However they are worded, all statements below give machine-learned estimates of the named method's results, not calculations or measurements. Some random noise has been added.

As for a substitutional zinc atom at the interface that SiGe(001) forms with ZrSi2 (remark: an idealized interface), the segregation energy with ML-predicted DFT (r2SCAN) comes out at -0.45 eV.
We report the ML-predicted DFT (r2SCAN) relaxed work of separation (cost per unit area of detaching the film, with the impurity on the more favourable face) for the Cr(110)-on-YSi(111) interface carrying nitrogen at an areal density of 2.1 nm^-2 (remark: not checked against measurements) as 3.13 J/m2.
For the interstitial binding energy (relative to the existing neutral cluster and a distant neutral interstitial, positive if bound) of a vacant site bordered by one Zn in substitutional positions in diamond-cubic Ge (Fd-3m) with the Cr_i defect attached, ML-predicted hybrid DFT (HSE06) yields 2.79 eV.
The ML-predicted hybrid DFT (HSE06) number for the association energy for neutral defects (positive if bound) of the Sb<sub>C</sub>–As<sub>Si</sub> center in zinc-blende SiC is 0.70 eV.
